CrVF4 (P4/mmm) by ML-r2SCAN+U => ΔHf -2.80 eV per atom
ReTe2F12 (P-1) by ML-r2SCAN+rVV10 => mh* 31.1 m_e
45.5In2O3–37.4GeO2–17.1La2O3 glass (mol%) by ML-r2SCAN (remark: a learned potential made the glass) => low-frequency dielectric constant 16.2
Ni3Sb2 (Ibam), (120) surface by an ML model of the study of adsorption in HSE06 (starting from r2SCAN's structures) => energy of adsorption of OH from the Heyd–Scuseria–Ernzerhof (HSE06) functional 0.40 eV
YScNb2Sb2 (P4mm) by ML-r2SCAN => plasma frequency 3.26 eV
platinum digermanide on top of diamond (110) by ML-r2SCAN with HSE06 band edges (remark: this method failed a lab check) => ΦBn 4.26 eV
La0.8Sc0.2O1.5/gallium nitride stack by ML-r2SCAN with hybrid band edges (remark: a learned potential made the glass; this method failed a lab check) => conduction-edge offset (La0.8Sc0.2O1.5 relative to GaN) 1.74 eV
Sr2InGaO5 (Imma), Ga on In's site by ML-r2SCAN with HSE06 band edges (remark: further charges may be stable) => charge-state transition level (+/0) referenced to the VBM 0.27 eV
Rb2Ge2Pb10Se7S8 (P21) by ML-r2SCAN+rVV10 => mh* 0.99 m_e
Co2AlRh3S8 (P4332) by ML-r2SCAN => compression modulus 106 GPa
UMgSb2 (P4/nmm) by ML-LDA => shear modulus of elasticity 35.7 GPa
ZnSnSb2 (I-42d), Zn vacancy, in the growth that favours it most by ML-r2SCAN+rVV10 with HSE06 band edges (remark: further charges may be stable) => formation energy for EF in the middle of the band gap 0.92 eV